Compound & Space group & Case & Method & Ionization potential (IP) [eV] \\
\hline
Sr3SnC3 & R-3 & (11-26) surface, from the bulk band edges & ML-hybrid DFT (HSE06) & 3.01 \\
LiBSeS & I2$_{1}$2$_{1}$2$_{1}$, no. 24 & (012) surface, from the bulk band edges & ML-hybrid DFT (HSE06) & 6.19 \\
germanium dioxide & I$\bar{4}$m2, no. 119 & (001) surface, from the bulk band edges & ML-hybrid DFT (HSE06) & 11.14 \\
Li2Mg3SnP4 & P-42m & (001) surface, from the bulk band edges & ML-r2SCAN+rVV10 & 4.23 \\
Sr$_{3}$YCoO$_{6}$ & R$\bar{3}$c, no. 167 & (01$\bar{1}$2) surface, from the bulk band edges & ML-r2SCAN+U & 4.31 \\
silver pyrosulfate & P$\bar{1}$, no. 2 & (100) surface, from the bulk band edges & ML-hybrid DFT (HSE06) & 8.25 \\
CuIrO$_{2}$ & R$\bar{3}$m, no. 166 & (10$\bar{1}$1) surface, from the bulk band edges & ML-hybrid DFT (HSE06) & 6.30 \\
AgAl2SbS2 & I-4m2 & (001) surface, from the bulk band edges & ML-hybrid DFT (HSE06) & 5.24 \\
CaSeF6 & R-3m & (11-20) surface, from the bulk band edges & ML-hybrid DFT (HSE06) & 7.97 \\
CaSb2O4 & I41/a & (001) surface, from the bulk band edges & ML-r2SCAN+U & 5.60 \\
La$_{3}$RuN$_{5}$ & Pnma, no. 62 & (201) surface, from the bulk band edges & ML-DFT (r2SCAN) & 3.19 \\
Na$_{3}$LiPu$_{2}$S$_{6}$ & C2/m, no. 12 & (10$\bar{1}$) surface, from the bulk band edges & ML-hybrid DFT (HSE06) & 5.87 \\